# Properties predicted by machine learning

[ML-r2SCAN meta-GGA] Y5Au4Al in P-1, triclinic: minimum unscreened plasma frequency = 2.30 eV
[ML-r2SCAN meta-GGA] SrAl5 in Cmcm: minimum unscreened plasma frequency = 3.66 eV
[ML-r2SCAN meta-GGA] YNi4Si2 in Cmmm, orthorhombic: minimum unscreened plasma frequency = 3.91 eV
[ML-r2SCAN meta-GGA] Pt2TiSi in Pmmn, orthorhombic: minimum unscreened plasma frequency = 2.38 eV
[ML-r2SCAN meta-GGA] Nb2Fe3Al in P63/mmc, hexagonal: minimum unscreened plasma frequency = 2.00 eV
[ML-r2SCAN meta-GGA] Mg3Mn3FeCoO in Amm2, orthorhombic: minimum unscreened plasma frequency = 1.38 eV
[ML-r2SCAN meta-GGA] Ba2V2Zn in I4/mmm, tetragonal: minimum unscreened plasma frequency = 0.97 eV
[ML-r2SCAN meta-GGA] ZrNbC2 in P4/mmm: minimum unscreened plasma frequency = 5.93 eV